Neural-network predictions for known or invented materials (not calculations)

crystal  symmetry  case  functional  remark  result
As2CaGe  I-42d, no. 122  H at an interstitial site  an ML model of the study of a defect (r2SCAN, against HSE06's band edges)  further charges may be stable  defect's formation energy in mid-gap, under the growth that favours it 1.28 eV
GeS3Si  P21/c, no. 14  P atom occupying a Si lattice site, at the defect's most favorable μ limit  ML-r2SCAN+rVV10 with HSE06 band edges  further charges may be stable  formation energy with Fermi level in mid gap 1.08 eV
HN  Fm-3m  -  ML-r2SCAN meta-GGA  without LO-TO splitting  highest zone-center phonon frequency 2693 cm-1
Zr7Nb7V5Mo5  I4mm  (112) surface  ML-r2SCAN meta-GGA  -  work function 3.80 eV
AgCl6NaSr2  C2/c, no. 15  -  ML-HSE06 hybrid DFT  -  predicted band gap 4.93 eV
AlB2-type YSi2(10-11) contact on cubic CaTe(100)  -  -  ML-r2SCAN+rVV10 with HSE06 band edges  this method failed a lab check  electron barrier 0.98 eV
GeLiNbO5  Pc, no. 7  -  ML-HSE06 hybrid DFT  -  electronic permittivity 3.71
Mg3NiO4  P-1, no. 2  -  ML-r2SCAN+U  -  formation energy -2.59 eV/atom
B8CaO16Sr3(110) surface  P2, no. 3  -  ML-r2SCAN meta-GGA  -  adsorption energy of O by r2SCAN 2.56 eV
Ta4CoC2  P-3m1  neutral Ta vacancy, Ta-rich  ML-r2SCAN meta-GGA  -  formation energy 3.58 eV
Al3PRu4(010) surface  Pmmm, no. 47  -  ML-r2SCAN meta-GGA  -  adsorption energy of H2O by r2SCAN -0.55 eV
Sn/Ge0.25Si0.75 heterojunction, coherently strained to (001)-oriented Si  -  -  ML-HSE06 with spin–orbit coupling  this method failed a lab check  hole barrier from the first layer into the second 0.90 eV
Nb4O5  I4/m, no. 87  -  ML-r2SCAN+U  -  formation energy -2.30 eV/atom
tetragonal Na2HgO2(001)/tetragonal AlGaAs2(100) [zincblende (110)] heterojunction, lattice match 2  -  -  ML-r2SCAN+rVV10 with HSE06 band edges  -  valence offset (film less substrate) 0.20 eV
BaIn3O5  Cmcm, no. 63  -  ML-r2SCAN meta-GGA  -  bulk modulus 119 GPa
Te3W2  C2/m, no. 12  -  ML-r2SCAN+rVV10  -  bulk modulus 40.8 GPa
Dy2GeO5  Pnma  -  ML-r2SCAN meta-GGA  without LO-TO splitting  highest zone-center phonon frequency 817 cm-1
amorphous Sb96Al4 oxynitride with 26% N  -  -  ML-r2SCAN meta-GGA  a learned potential made the glass  formation energy -1.32 eV/atom
a-Te68Sb17Si15  -  -  ML-r2SCAN+rVV10  a learned potential made the glass  formation energy 0.02 eV/atom
Be2CsP3Si  R3, no. 146  temperature: 300  ML-r2SCAN+rVV10  -  mean lattice thermal conductivity with one isotope of each element at 300 K by the Boltzmann equation in r2SCAN 7.5 W/(m K)
Fe(110) on top of Ga-terminated Ti2GaC(0001) (211 MAX structure)  -  -  ML-r2SCAN+rVV10  this method failed a lab check  work of separation 3.85 J/m²
HfNiZn  P-62m, no. 189  -  ML-r2SCAN meta-GGA  -  shear modulus 51 GPa
Rh2Ta3(103) surface  I4/mmm, no. 139  -  ML-r2SCAN meta-GGA  -  surface energy 2.51 J/m2
CdCsInTe3(010) surface  Cmcm, no. 63  -  ML-r2SCAN+rVV10  -  ionization energy 3.00 eV